Estimates, from a fitted model

Columns: ML-estimated band gap [electronvolts]; ML-estimated fusion temperature [K]; ML-estimated Youngs modulus [GPa]
Sn$_{0.9}$W$_{0.1}$Te is 0.24 995 59
K$_2$TiCl$_{5.4}$Br$_{0.6}$ is 2.12 777 22
K$_2$VLiSe$_4$ is 1.69 917 18
Cu$_{1.44}$Ag$_{0.56}$ZnGeSe$_4$ is 1.33 1110 67
SrSbH$_3$Se$_5$ is 1.80 688 24
As$_2$PdO$_6$F$_2$ is 2.35 728 54
Ga$_{0.9}$Al$_{2.1}$H$_3$I is 2.84 605 33
SnP0.1Te0.9 is 0.26 906 53
Ce$_{1.8}$Sm$_{0.2}$O$_3$ is 2.63 2497 140
PrCd$_4$B$_3$O$_{10}$ is 3.69 1501 100
Sn$_{0.96}$Hf$_{0.04}$O$_2$ is 3.96 2149 260
BRhO$_3$ (#62) is 2.39 1585 290
La$_{0.05}$Y$_{1.95}$O$_3$ is 5.73 2596 170
ZnSbS$_3$ is 2.00 894 45
Cd$_{0.18}$Hg$_{0.02}$Ga$_{2.4}$Ag$_{0.4}$Te$_4$ is 1.04 1052 45
CsGa(GeSe$_3$)$_2$ is 2.29 988 33
Ni$_2$Ge$_{0.8}$Pb$_{0.2}$O$_4$ is 2.86 1849 190
TlYS2 is 2.08 1578 68
ZnAg$_2$SnTe$_4$ is 0.78 964 43
Rb$_2$VAgSe$_{0.1}$S$_{3.9}$ is 1.77 976 22
KBaF3 is 10.03 1324 49
Mg0.8Mn0.2SiN2 is 4.40 2004 250
Sn0.99Ga0.01Se2 is 1.16 914 46
As$_2$O$_{1.5}$Te$_{1.5}$ is 1.31 622 41
Li$_{15}$MoN$_7$ is 2.37 1194 110
AlS is 2.64 1374 53
Sc$_3$AlCuO$_7$ is 2.91 2135 200
KScSiS4 is 2.81 1289 42
GaP$_{0.86}$Sb$_{0.14}$ is 1.85 1444 120
K$_2$Sb$_3$AgSe$_6$ is 1.39 799 28
CeK$_2$V$_2$Te$_7$ (#14) is 0.32 1007 23
ZnW0.83Mo0.17O4 is 3.41 1414 130